According to ML-r2SCAN, MgNiPd6 in P4/mmm has a predicted bandgap of 0.00 eV.

According to ML-HSE06 + SOC, the CdS/Al0.5Ga0.5As heterojunction, (110) orientation, at the in-plane lattice constant of InP (remark: this method failed a lab check) has an Ec(second layer) - Ec(first layer) of 0.60 eV.

At the ML-r²SCAN+rVV10 level, amorphous Si–Sb–Te (19 at.% Si, 14 at.% Sb and 67 at.% Te) (remark: a learned potential made the glass) shows a density ρ of 4.98 g/cm^3.

According to ML-r2SCAN, C25H34O3 in #1 has an optical dielectric constant calculated with r2SCAN of 2.56.

According to ML-r²SCAN+rVV10, rutile-type MgF2(110) covered by Ag(111) (remark: this method failed a lab check) has an interfacial work of separation of 0.49 J m-2.

According to ML-r²SCAN+rVV10, a TeO2(110)/La2SiO5(10-1) stack (remark: this method failed a lab check) has an interfacial work of separation of 0.82 J m-2.

At the ML-DD-RSH-CAM level, the Al_Zn defect in La3ZnAlSe7 in #173 (remark: further charges may be stable) shows a (1+/0) defect level above the top of the valence band of 2.21 eV.

According to an ML model of a dielectric-dependent hybrid + SOC, the Ba0.5Sr0.5Hf0.5Sn0.5O3/Y0.5Bi0.5ScO3 heterojunction, (001) orientation, at the in-plane lattice constant of LaInO3 (remark: this method failed a lab check) has an Ec(second layer) - Ec(first layer) of -1.21 eV.

According to an ML model of a dielectric-dependent hybrid + SOC, the β-Al0.75In0.25GaO3/β-In0.5Ga1.5O3 heterojunction, (−201) orientation, at the in-plane lattice constant of β-Ga2O3 (remark: this method failed a lab check) has an Ec(second layer) - Ec(first layer) of -0.68 eV.

At the ML-r2SCAN level, NaYbI2S6 in #2 shows a predicted bandgap of 0.00 eV.

According to ML-r²SCAN+rVV10, a TiO2(101) [I41/amd]/La2BiO2(101) stack, fit 4 (remark: this method failed a lab check) has an interfacial work of separation of 1.30 J m-2.

According to ML-r²SCAN+rVV10, amorphous Ca50Si50 oxynitride with 27% N (remark: a learned potential made the glass) has a density ρ of 2.91 g/cm^3.

At the ML-HSE06 level, interstitial O in BVO4 in I41/a (remark: further charges may be stable) shows a (1+/0) defect level above the top of the valence band of 1.44 eV.

According to ML-r²SCAN with HSE06 band edges, Yb on an AlGaN2(10-10) substrate (remark: this method failed a lab check) has an electron injection barrier of 1.87 eV.

At the ML-r²SCAN with HSE06's shift level, amorphous Ge–Sb–Se (12 at.% Ge, 20 at.% Sb and 68 at.% Se) (remark: a learned potential made the glass; this method failed a lab check) shows a predicted optical band gap (Tauc) of 1.54 eV.

According to an ML model of a dielectric-dependent hybrid + SOC, the BiScO3/LaAl0.5Sc0.5O3 heterojunction, (001) orientation, at the in-plane lattice constant of KSbS3 (remark: this method failed a lab check) has an Ec(second layer) - Ec(first layer) of 1.73 eV.